Rough figures, taken from calculations and perturbed at random.

Based on approximate r2SCAN+rVV10 with HSE06 band edges, the CBM of the film relative to the substrate for the AlF<sub>3</sub>(10-14)/PbS(110) heterointerface is estimated at about 3.4 eV.
The approximate r2SCAN+rVV10 with HSE06 band edges prediction for the CBM of the film relative to the substrate of the Na<sub>2</sub>PtO<sub>2</sub>(001)/PbTe(100) heterointerface is 2.28 eV.
Note on R-3m RbPrSe2(0001) on I4/mmm Bi2O2Se(101) (remark: 4f levels left out): CBM of the film relative to the substrate with approximate r2SCAN+rVV10 with HSE06 band edges is 3.3 eV.
The short answer is that the approximate r2SCAN+rVV10 with HSE06 band edges CBM of the film relative to the substrate for the hexagonal MoS<sub>2</sub>(0001)/rhombohedral InSe(0001) heterointerface is about 0.56 eV.
We report the approximate r2SCAN+rVV10 with HSE06 band edges CBM of the film relative to the substrate for Pnma GdAlO3(100) on Fd-3m ZnAl2S4(110) (remark: 4f levels left out) as about 2.6 eV.
The approximate r2SCAN+rVV10 with HSE06 band edges number for the CBM of the film relative to the substrate of the CaH<sub>2</sub>(001)/CrI<sub>3</sub>(0001) heterointerface is 3.2 eV.
The approximate r2SCAN+rVV10 with HSE06 band edges value of the CBM of the film relative to the substrate for the FeP<sub>2</sub>(101)/Pb<sub>2</sub>ZrTiO<sub>6</sub>(110) [perovskite (100)] heterointerface is -0.52 eV.
For the Sr<sub>2</sub>Ge(100)/CuGaS<sub>2</sub>(103) heterointerface, the CBM of the film relative to the substrate expected from approximate r2SCAN+rVV10 with HSE06 band edges is about -0.8 eV.
Turning to the ScTaO<sub>4</sub>(010)/Na<sub>2</sub>PtO<sub>2</sub>(011) heterointerface, the approximate r2SCAN+rVV10 with HSE06 band edges CBM of the film relative to the substrate amounts to about 0.41 eV.
Using approximate r2SCAN+rVV10 with HSE06 band edges, we find that the CBM of the film relative to the substrate for Pn-3m SiC2N4(100) on P21/c Ag2SiS3(001) is 2.03 eV.
Method: approximate r2SCAN+rVV10 with HSE06 band edges; property: CBM of the film relative to the substrate; structure: the hexagonal CdS(10-10)/CdCN<sub>2</sub>(01-12) heterointerface; value: about -1.31 eV.
Here the CBM of the film relative to the substrate for P-3m1 HfS2(0001) on F-43m CdSe(110) is given by approximate r2SCAN+rVV10 with HSE06 band edges as about 0.01 eV.
With the approximate r2SCAN+rVV10 with HSE06 band edges functional, the CBM of the film relative to the substrate for the ZnGeN<sub>2</sub>(010)/ZnSe(110) heterointerface works out to about -0.40 eV.
What does approximate r2SCAN+rVV10 with HSE06 band edges give for the CBM of the film relative to the substrate of Fm-3m YN(100) on P42/nmc ZrO2(001)? about -2.06 eV.
Based on approximate r2SCAN+rVV10 with HSE06 band edges, the CBM of the film relative to the substrate for the PbS(100)/Lu<sub>2</sub>Si<sub>2</sub>O<sub>7</sub>(110) heterointerface is estimated at -3.3 eV.
Here the CBM of the film relative to the substrate for the CuRhO<sub>2</sub>(10-14)/KO(010) heterointerface is given by approximate r2SCAN+rVV10 with HSE06 band edges as -1.81 eV.
Estimated CBM of the film relative to the substrate for C2/m As2Te3(001) on P63/mmc LaSeF(0001) (approximate r2SCAN+rVV10 with HSE06 band edges): -1.99 eV.
Next is the trigonal SiO<sub>2</sub>(10-10)/Ba<sub>3</sub>P<sub>2</sub>O<sub>8</sub>(0001) heterointerface, where approximate r2SCAN+rVV10 with HSE06 band edges puts the CBM of the film relative to the substrate at about -0.71 eV.
